Surrogate-model predictions

formula; method; remark; work of separation (WoS) [J/m^2]
hexagonal HfB2(0001)/L12 VIr3(111) interface; ML-r²SCAN+rVV10; -; 6.16
orthorhombic Pd3S(111)/CrB-type TaB(111) interface; ML-r²SCAN+rVV10; -; 4.01
C2/m CuAl(001) on R32 Ni3Se2(01-12); ML-r²SCAN+rVV10; -; 1.79
cubic CoSi2(110)/cubic NaF(100) interface; ML-r²SCAN+rVV10; this method failed a lab check: work of separation; 0.36